Surrogate-model predictions

| Compound | Theory | Remark | Work of separation [J/m²] |
|---|---|---|---|
| BaCO3 (001) covered by Pt2Si (112) | ML-predicted r²SCAN+rVV10 | this method failed a lab check: work of separation | 0.48 |
| As2Se3 (010) covered by Sr3BiN (110) | ML-predicted r²SCAN+rVV10 | - | 0.91 |
| MoB2 (01-12) covered by tetragonal YSi2 (101) | ML-predicted r²SCAN+rVV10 | - | 2.75 |
| BaCl2 (100) covered by Ca2Si (100) | ML-predicted r²SCAN+rVV10 | - | 0.61 |
| hexagonal ZnS (10-10) covered by Bi4Se3 (0001) | ML-predicted r²SCAN+rVV10 | this method failed a lab check: work of separation | 0.34 |
| P63/mmc NbSe2(0001) on Pna21 ZnSiN2(100) | ML-predicted r²SCAN+rVV10 | this method failed a lab check: work of separation | 0.83 |
| Pb (111) covered by PdTe2 (0001) | ML-predicted r²SCAN+rVV10 | - | 0.89 |
| Cs2P3 (001) covered by MgCu2 (100) | ML-predicted r²SCAN+rVV10 | this method failed a lab check: work of separation | 0.36 |
| CdO (100) covered by CsPbF3 (100) | ML-predicted r²SCAN+rVV10 | - | 0.6 |
| CaWO4 (001) covered by HfC (100) | ML-predicted r²SCAN+rVV10 | this method failed a lab check: work of separation | 1.42 |
| ZnV2O6 (001) covered by Ca2V2O7 (001) | ML-predicted r²SCAN+rVV10 | - | 0.98 |
| Ga (001) covered by Bi4Se3 (0001) | ML-predicted r²SCAN+rVV10 | - | 0.66 |
| P4/mbm Mo3B2(201) on P21/m Ir4Si5(001) | ML-predicted r²SCAN+rVV10 | - | 3.62 |
| SrHCl (001) covered by Ti5Te4 (110) | ML-predicted r²SCAN+rVV10 | this method failed a lab check: work of separation | 0.19 |
| TiS3 (10-1) covered by CaZrO3 (001) | ML-predicted r²SCAN+rVV10 | - | 0.76 |
| NbIr (101) covered by ThTe (111) | ML-predicted r²SCAN+rVV10 | - | 3.14 |
| Cmc21 MoP2(010) on P42/mnm MoO2(001) | ML-predicted r²SCAN+rVV10 | - | 1.45 |
| TiAl3 (001) covered by NiSb (10-10) | ML-predicted r²SCAN+rVV10 | - | 2.28 |
| Ba2ZnAs2 (010) covered by WTe2 (001) | ML-predicted r²SCAN+rVV10 | this method failed a lab check: work of separation | 0.58 |
| Fm-3m RaF2(111) on F-43m ZnTe(111)A | ML-predicted r²SCAN+rVV10 | - | 0.79 |
| C2/m BaBiO3(10-1) on F-43m CdSe(110) | ML-predicted r²SCAN+rVV10 | - | 0.88 |
| CuAu3 (100) covered by IrO2 (110) | ML-predicted r²SCAN+rVV10 | - | 2.17 |
| Na (110)/BaO-terminated BaZrO3 (001) interface | ML-predicted r²SCAN+rVV10 | this method failed a lab check: a work of adhesion's change between two substrates | 0.42 |
| orthorhombic BiVO4 (001) covered by Ti (0001) | ML-predicted r²SCAN+rVV10 | this method failed a lab check: work of separation | 4.24 |